Surrogate-model predictions

A vacancy of Si next to interstitial Mn in silicon was studied in surrogate HSE06 (remark: shallow levels aren't counted), where its ε(0/-1) above the valence band maximum equals 0.89 eV.
Within ML-HSE06, a nearest-neighbor pair of W substituting for Ga and Cl on the O site in β-Ga2O3 (remark: shallow levels aren't counted) is found to have a ε(+2/+1) above the valence band maximum of 2.95 eV.
A nearest-neighbor pair of a nickel interstitial and interstitial cobalt in polar orthorhombic HfO2 was studied in surrogate HSE06 (remark: shallow levels aren't counted), where its transition level for +5/+4 relative to the VBM equals 1.23 eV.
The -3 state of vacancy-assisted As on Ga sites (with V_Ga) in GaN (P63mc) (wurtzite) was studied in estimated r2SCAN, where its hopping barrier for long-range diffusion equals 2.54 eV.
A vacant Ga site beside Cl substituting for As in CuAu-I ordered InGaAs2 (P-4m2) (an ordered alloy) was studied in ML-predicted HSE06, where its binding energy of the complex formed via Cl_As(+2) + v_Ga(-2) → Cl_As–v_Ga(0) equals 2.15 eV.
Interstitially diffusing Mn with charge 0 in zinc-blende InP was studied in ML-estimated r2SCAN, where its diffusion barrier equals 0.63 eV.
Within ML-estimated HSE06, a Se_S substitution paired with an extra, interstitial Fe atom in 2H-MoS2 (remark: shallow levels aren't counted) is found to have a position of the +1/0 level above the VBM of 1.27 eV.
Within ML-predicted HSE06, Fe on Al's site next to Fe on Al's site in α-Al2O3 (R-3c) is found to have a binding energy with pair and constituents neutral of 0.29 eV.
Within estimated HSE06, the C_O-Se_O pair in monoclinic ZrO2 is found to have a binding energy for E_F pinned at mid-gap of 0.98 eV.
Within ML-HSE06, Be on Si's site next to Ru on C's site in 4H-SiC is found to have a reaction energy gain for Be_Si(-1) + Ru_C(+2) → Be_Si–Ru_C(+1) of 3.82 eV.
The Sr-on-Si substitution as a nearest neighbour of Ge occupying one Si site in α-quartz SiO2 was studied in surrogate HSE06 (remark: shallow levels aren't counted), where its +2/+1 thermodynamic level (from VBM) equals 0.49 eV.
Zn occupying one Ti site in the first coordination shell of Te substituting for O in rutile TiO2 was studied in ML-predicted HSE06 (remark: shallow levels aren't counted), where its ε(+6/+4) above the valence band maximum equals 0.55 eV.